ML-r2SCAN+rVV10 predicts that Ba2SrZrSe5 (Cmc21) (at 300 K) has a heat-capacity-weighted anharmonic phonon linewidth as a percentage of frequency of 3.0.
ML-DFT (r2SCAN) predicts that Hf3MnCr5Ir8W (#187) has an electrical resistivity times electron MFP of 24 ×10⁻¹⁶ Ω m².
ML-DFT (r2SCAN) predicts that Ag2Zn3Ba4 (#12) has an unscreened plasma energy of the conduction electrons of 2.7 eV.
ML-r2SCAN+rVV10 predicts that RbCsLiAs (#164) has an electron effective mass in the ab plane of 0.22 m_e.
ML-DFT (r2SCAN) gives La3Al5B3Ir3Pt (#10) a reflectance dip wavelength of 525 nm.
ML-DFT (r2SCAN) gives Y3CuNi (#63) a relative change in magnetic moment per unit volumetric strain, (dM/M)/(dV/V) of 0.4.
ML-r2SCAN+rVV10 with HSE06 band edges gives a film of rock-salt KI(100) on zircon-type HfSiO4(101) a conduction-band edge of KI above that of HfSiO4 of -1.2 eV.
ML-DFT (r2SCAN) predicts that HfMnPd14 (P4/mmm) has a real relative permittivity (n² − k²) at 633 nm of -7.
ML-DFT (r2SCAN) gives V2TaNiIr2Al2 (#115) a degree of spin polarisation at the Fermi energy of 31 %.
ML-r2SCAN+rVV10 gives cubic MgAl2O4(111) deposited on orthorhombic NiSi(111) a shortest nearest-neighbour distance across the interface of 1.8 angstrom.
ML-DFT (r2SCAN) predicts that Al2Pt2O7 (I-43m) has a mdh* of 11 m_e.
ML-r2SCAN shifted to the HSE06 gap gives MgAg2RuF8 (P2/m) a static electronic birefringence of 0.17.